glassy GeSbTe (atomic ratio Ge:Sb:Te = 14:55:31) | ML-r2SCAN+rVV10 (remark: a learned potential made the glass) | formation energy: 0.09 eV/atom
amorphous Sn60Zn24W16 oxide | ML-r2SCAN+rVV10 (remark: a learned potential made the glass) | formation energy: -1.81 eV/atom
glassy GeSiAsSe (atomic ratio Ge:Si:As:Se = 49:4:33:14) | ML-r2SCAN+rVV10 (remark: a learned potential made the glass) | formation energy: 0.05 eV/atom
glassy Nb$_{21.8}$Li$_{15.8}$O$_{62.4}$ | ML-r2SCAN+rVV10 (remark: a learned potential made the glass) | formation energy: -2.75 eV/atom
melt-quenched amorphous WFeTaB (atomic ratio W:Fe:Ta:B = 41:40:13:6) | ML-r2SCAN (remark: a learned potential made the glass) | formation energy: 0.27 eV/atom
amorphous Ta81Si12Ba7 oxide | ML-r2SCAN+rVV10 (remark: a learned potential made the glass) | formation energy: -3.06 eV/atom
glassy Al–Ta–Si–O–N (21.9 at.% Al, 13.5 at.% Ta, 4.4 at.% Si, 30.1 at.% O and 30.1 at.% N) | ML-r2SCAN+rVV10 (remark: a learned potential made the glass) | formation energy: -2.16 eV/atom
glassy Sn$_{15.5}$In$_{12.2}$Ga$_{9.2}$O$_{63.1}$ | ML-r2SCAN+rVV10 (remark: a learned potential made the glass) | formation energy: -1.82 eV/atom
melt-quenched amorphous HfW (atomic ratio Hf:W = 52:48) | ML-r2SCAN (remark: a learned potential made the glass) | formation energy: 0.24 eV/atom
glassy TiGeSe (atomic ratio Ti:Ge:Se = 37:42:21) | ML-r2SCAN+rVV10 (remark: a learned potential made the glass) | formation energy: -0.44 eV/atom
glassy GaTeS (atomic ratio Ga:Te:S = 17:32:51) | ML-r2SCAN+rVV10 (remark: a learned potential made the glass) | formation energy: -0.22 eV/atom
melt-quenched amorphous IrWTa (atomic ratio Ir:W:Ta = 47:45:8) | ML-r2SCAN (remark: a learned potential made the glass) | formation energy: -0.01 eV/atom
glassy GeTeS (atomic ratio Ge:Te:S = 38:23:39) | ML-r2SCAN+rVV10 (remark: a learned potential made the glass) | formation energy: -0.13 eV/atom
melt-quenched amorphous ZrNb (atomic ratio Zr:Nb = 56:44, density 2.342 g/cm³) | ML-r2SCAN+rVV10 (remark: a learned potential made the glass) | formation energy: 0.26 eV/atom
glassy Si–B–O–N (30.8 at.% Si, 8.2 at.% B, 35.4 at.% O and 25.6 at.% N) | ML-r2SCAN+rVV10 (remark: a learned potential made the glass) | formation energy: -1.99 eV/atom
glassy AgTeSe (atomic ratio Ag:Te:Se = 47:16:37) | ML-r2SCAN+rVV10 (remark: a learned potential made the glass) | formation energy: -0.02 eV/atom
amorphous Ta42Hf38La20 oxynitride with 41% N | ML-r2SCAN+rVV10 (remark: a learned potential made the glass) | formation energy: -2.65 eV/atom
amorphous Zn50In33Sn17 oxide | ML-r2SCAN+rVV10 (remark: a learned potential made the glass) | formation energy: -1.67 eV/atom
glassy SiTeSe (atomic ratio Si:Te:Se = 47:5:48) | ML-r2SCAN+rVV10 (remark: a learned potential made the glass) | formation energy: -0.23 eV/atom
glassy Hf–Mg–O–N (24.1 at.% Hf, 16.7 at.% Mg, 48 at.% O and 11.3 at.% N) | ML-r2SCAN+rVV10 (remark: a learned potential made the glass) | formation energy: -3.06 eV/atom
amorphous Ta86Ba9Hf5 oxide | ML-r2SCAN+rVV10 (remark: a learned potential made the glass) | formation energy: -3.11 eV/atom
glassy SiCN:H (13 at.% Si, 49 at.% C, 11 at.% N and 27 at.% H, density 2.730 g/cm³) | ML-r2SCAN+rVV10 (remark: a learned potential made the glass) | formation energy: 0.09 eV/atom
glassy Hf$_{23.1}$Sr$_{15.4}$O$_{61.5}$ | ML-r2SCAN+rVV10 (remark: a learned potential made the glass) | formation energy: -3.59 eV/atom
amorphous Co57P28B15 | ML-r2SCAN (remark: a learned potential made the glass) | formation energy: -0.19 eV/atom
glassy Ga$_{24.4}$Y$_{10}$Al$_{5.6}$O$_{60}$ | ML-r2SCAN+rVV10 (remark: a learned potential made the glass) | formation energy: -2.64 eV/atom
melt-quenched amorphous CoCrB (atomic ratio Co:Cr:B = 80:4:16) | ML-r2SCAN (remark: a learned potential made the glass) | formation energy: 0.08 eV/atom
glassy GeTeSe (atomic ratio Ge:Te:Se = 8:26:66) | ML-r2SCAN+rVV10 (remark: a learned potential made the glass) | formation energy: 0.03 eV/atom
glassy Ge$_{19.7}$Na$_{13.9}$W$_5$O$_{61.4}$ | ML-r2SCAN+rVV10 (remark: a learned potential made the glass) | formation energy: -1.95 eV/atom
glassy B:H (60 at.% B and 40 at.% H, density 1.476 g/cm³) | ML-r2SCAN+rVV10 (remark: a learned potential made the glass) | formation energy: 0.04 eV/atom
glassy TaH (atomic ratio Ta:H = 81:19, density 1.807 g/cm³) | ML-r2SCAN+rVV10 (remark: a learned potential made the glass) | formation energy: 0.10 eV/atom
glassy Hf–Zr–Y–Si–O–N (15.2 at.% Hf, 11.1 at.% Zr, 7.8 at.% Y, 3 at.% Si, 48.5 at.% O and 14.5 at.% N) | ML-r2SCAN+rVV10 (remark: a learned potential made the glass) | formation energy: -3.19 eV/atom
glassy Hf$_{28.4}$Nb$_{4.2}$O$_{67.4}$ | ML-r2SCAN+rVV10 (remark: a learned potential made the glass) | formation energy: -3.61 eV/atom